{"compound": "MoTa₃Sn₂MgLiO₁₆", "space_group": "P-42₁m, no. 113", "method": "ML-DFT-r2SCAN", "ΔEf [eV atom⁻¹]": -2.57}
{"compound": "RbBaPaO4", "space_group": "I4/m", "system": "neutral Pa vacancy, Pa-rich", "method": "ML-DFT-r2SCAN", "ΔEf [eV]": 15.52}
{"compound": "Fe₃S", "space_group": "C222₁, no. 20", "system": "(110) facet", "method": "ML-DFT-r2SCAN", "work function Φ [eV]": 4.27}
{"compound": "Y₂Sb", "space_group": "Pnma, no. 62", "system": "(201) facet", "method": "ML-r²SCAN+rVV10", "work function Φ [eV]": 3.34}
{"compound": "Y₅Si₄", "space_group": "Pa-3, no. 205", "method": "ML-DFT-r2SCAN", "electrical resistivity at 300 K [μΩ·cm]": 176}
{"compound": "UTl₂NaS₄", "space_group": "P2/m, no. 10", "method": "ML-DFT-r2SCAN", "clamped-ion permittivity ε∞ computed with the r2SCAN functional": 7.08}
{"compound": "Al₂CrW", "space_group": "P4mm, no. 99", "method": "ML-DFT-r2SCAN", "estimated bandgap [eV]": 0.00}
{"compound": "amorphous Te–Se (13 at.% Te and 87 at.% Se)", "method": "ML-r²SCAN+D3", "remark": "a learned potential made the glass", "energy of formation per atom [eV atom⁻¹]": 0.09}
{"compound": "Hf₅Ge₃/AlSb(001) interface", "method": "ML-DFT-r2SCAN", "specific interfacial energy [J/m²]": 0.80}
{"compound": "K2Cu3AlTe4", "space_group": "C222", "system": "Mg on Al's site, in the growth that favours it most", "method": "ML-r²SCAN with HSE06 band edges", "remark": "further charges may be stable", "E_form (EF at midgap) [eV]": -0.12}
{"compound": "zinc-blende ZnTe(110)/monoclinic As₂Te₃(001)", "method": "ML-r²SCAN+rVV10 with HSE06 band edges", "valence band offset of ZnTe with respect to As₂Te₃ [eV]": -0.20}
{"compound": "TiN(100)–ML α-In₂Se₃ (tetrahedral In down) interface", "method": "ML-r²SCAN+rVV10", "Wad (unrelaxed) [J/m²]": 0.57}
{"compound": "Zr₃NaN₄", "space_group": "P-3m1, no. 164", "system": "(01-13) facet", "method": "ML-DFT-r2SCAN", "work function Φ [eV]": 2.64}
{"compound": "KRb₂SbS₄", "space_group": "I-42m, no. 121", "method": "ML-r²SCAN+rVV10", "electron effective mass [mₑ]": 0.82}
{"compound": "Sn₃GaIn₂Y₂", "space_group": "Pmmm, no. 47", "method": "ML-DFT-r2SCAN", "estimated bandgap [eV]": 0.00}
{"compound": "HfCaMgO₄", "space_group": "Pnma, no. 62", "method": "ML-DFT-HSE06", "estimated bandgap [eV]": 5.62}